Estimates from a network trained on simulations for known or invented materials.

an ML model of a dielectric-dependent hybrid with spin–orbit coupling run on β-(InxGa1−x)2O3 (x = 0.125)/β-AlInxGa1−xO3 (x = 0.25) heterojunction, pseudomorphic on β-Ga2O3(010) (remark: this method failed a lab check) finished: electron barrier from the first layer into the second = 0.9 eV
ML-DFT (r2SCAN) run on cubic Ag19Hg7PS4Cl30 in Fd-3m, no. 227 finished: electronic permittivity by r2SCAN = 5.2
ML-r²SCANh run on ScZn3Si5TeAs7 in P1 finished: static dielectric constant = 12
ML-DFT (r2SCAN) run on monoclinic Cs2Ho2Ga2SnS8 in C2/c, no. 15 (remark: without LO-TO splitting) finished: highest zone-center phonon = 372 cm-1
ML-DFT (r2SCAN) run on Nb3Sn–diamond(111) interface finished: interface energy = 3.1 J/m²
ML-DFT (r2SCAN) run on BaMg2Al2N4 in P4/m, (130) surface finished: ionization potential = 2.9 eV
ML-DFT (r2SCAN) run on a-Sb15Ge14Se71 (remark: a learned potential made the glass) finished: static dielectric constant = 13
ML-DFT (r2SCAN) run on amorphous Al38Y31Si31 oxynitride with 29% N (remark: a learned potential made the glass) finished: formation energy = -2.7 eV/atom